# Surrogate-model predictions for possibly hypothetical materials (not first-principles results)

Calculations on the (10-14) facet of rhombohedral NaHoTe2 (R-3m) with ML-r2SCAN yield a r²SCAN adsorption energy of O of 0.72 eV.
Calculations on the (113) facet of tetragonal NbV6SiAs5 (P42/nnm) with ML-RPBE yield a RPBE ΔE_ads(*O) of -1.49 eV.
With ML-r2SCAN, we obtain for the (10-2) facet of monoclinic BaIn2Sn (P21/m) a r²SCAN adsorption energy of H of -0.06 eV.
With ML-RPBE, we obtain for the (100) facet of MgO (magnesium monoxide) a RPBE ΔE_ads(*H) of 2.01 eV.
Calculations on the (100) facet of cubic Sc3Sb3Te (I-43m) with ML-r2SCAN yield a r²SCAN adsorption energy of H of 0.24 eV.
Calculations on the (010) facet of monoclinic Y5SbSe3 (Cm) with an ML model of the study of adsorption in HSE06 (starting from r2SCAN's structures) yield an E_ads of CO (HSE06) of -2.55 eV.
With ML-RPBE, we obtain for the (11-22) facet of hexagonal Ti7Co5B6 (P6/mmm) a RPBE-calculated adsorption energy E_ads for CO of -2.26 eV.
With an ML model of the study of adsorption in HSE06+D4 (starting from r2SCAN's structures), we obtain for the (10-10) facet of trigonal Bi3GaSi6O18 (P3) an E_ads of OH (HSE06+D4) of 1.41 eV.
With ML-r2SCAN, we obtain for the (010) facet of orthorhombic Mg2Ag5Zn (Pbam) a H2O adsorption energy (r2SCAN) of -0.70 eV.
With an ML model of the study of adsorption in HSE06+D4 (starting from r2SCAN's structures), we obtain for the (010) facet of orthorhombic Sc11Pt4Ga9 (Cmmm) an E_ads of CO (HSE06+D4) of -2.25 eV.
Calculations on the (110) facet of cubic MnCo4Au3 (Im-3m) with ML-RPBE yield a RPBE ΔE_ads(*S) of -1.64 eV.
Calculations on the (001) facet of monoclinic La6Ag2CN (P21/c) with ML-BEEF-vdW, on RPBE's structures yield an adsorption energy ΔE_H calculated with the BEEF-vdW functional of -0.71 eV.
With an ML model of the study of adsorption in HSE06 (starting from r2SCAN's structures), we obtain for the (10-10) surface of WRh2In (P63/mmc) a HSE06 adsorption energy of Cl of -1.49 eV.
Calculations on the (112) facet of tetragonal NiP (nickel monophosphide) (I41/amd) with ML-r2SCAN yield a NH2 adsorption energy (r2SCAN) of -0.23 eV.
With an ML model of the study of adsorption in HSE06+D4 (starting from r2SCAN+rVV10's structures), we obtain for the (012) surface of NbCo3B4 (Pm) an O* adsorption energy ΔE_ads (hybrid DFT, HSE06+D4) of -1.18 eV.
Calculations on the (012) facet of orthorhombic Hf10Ti5Hg6B24 (Fmmm) with an ML model of the study of adsorption in HSE06 (starting from r2SCAN's structures) yield a HSE06 adsorption energy of H of -0.99 eV.
Calculations on the (11-21) facet of hexagonal LuPdAl (P-62m) with ML-r2SCAN yield a r²SCAN adsorption energy of O of -2.75 eV.
With an ML model of the study of adsorption in HSE06+D4 (starting from r2SCAN's structures), we obtain for the (11-21) facet of trigonal WAlB (tungsten aluminium boride) (P3212) an O* adsorption energy ΔE_ads (hybrid DFT, HSE06+D4) of -1.95 eV.
Calculations on the (010) facet of orthorhombic Ca2ScAlS5 (Cmc21) with an ML model of the study of adsorption in HSE06+D4 (starting from r2SCAN+rVV10's structures) yield an O* adsorption energy ΔE_ads (hybrid DFT, HSE06+D4) of 0.99 eV.
With an ML model of the study of adsorption in HSE06 (starting from r2SCAN's structures), we obtain for the (110) facet of monoclinic C4H8Cl3NO (Cc) a HSE06 adsorption energy of H of 0.98 eV.
Calculations on the (103) facet of tetragonal LuHfIr2 (P4/mmm) with ML-RPBE yield a RPBE ΔE_ads(*N) of -0.84 eV.
With ML-RPBE, we obtain for the (210) facet of tetragonal Ti2NbIr (P42/mmc) a RPBE-calculated adsorption energy E_ads for CO of -2.50 eV.
With ML-r2SCAN, we obtain for the (110) surface of CuAlTe2 (I-42d) a COOH adsorption energy (r2SCAN) of -0.59 eV.
With an ML model of the study of adsorption in HSE06+D4 (starting from r2SCAN's structures), we obtain for the (20-25) facet of rhombohedral ScB2C (R-3m) an E_ads of CO (HSE06+D4) of -2.20 eV.
Calculations on the (11-20) facet of trigonal Mg6ZrTi2Ga12Fe6 (P3m1) with ML-RPBE yield a RPBE-calculated adsorption energy E_ads for CO of -1.59 eV.
With ML-RPBE, we obtain for the (110) facet of tetragonal Mg2Ir5GeB2 (P4/mbm) a RPBE ΔE_ads(*O) of 0.06 eV.
Calculations on the (100) facet of cubic Mo3Al (Pm-3n) with ML-RPBE yield a RPBE ΔE_ads(*C) of 1.47 eV.
With an ML model of the study of adsorption in HSE06+D4 (starting from r2SCAN's structures), we obtain for the (015) facet of orthorhombic Ca4La4IrRh (Amm2) an O* adsorption energy ΔE_ads (hybrid DFT, HSE06+D4) of -3.19 eV.
With ML-RPBE, we obtain for the (2-1-13) facet of rhombohedral HfFe4Ge2 (R3) a RPBE ΔE_ads(*N) of -1.23 eV.
With an ML model of the study of adsorption in HSE06+D4 (starting from r2SCAN+rVV10's structures), we obtain for the (100) facet of monoclinic BiGaS3 (Cm) an E_ads of CO (HSE06+D4) of -0.22 eV.
With ML-RPBE, we obtain for the (121) surface of Cu10Tc3Sn2P3 (I4/m) a RPBE ΔE_ads(*N) of 0.18 eV.
Calculations on the (101) facet of monoclinic Ta3MoIr2 (P21) with ML-RPBE yield a RPBE ΔE_ads(*O) of -2.06 eV.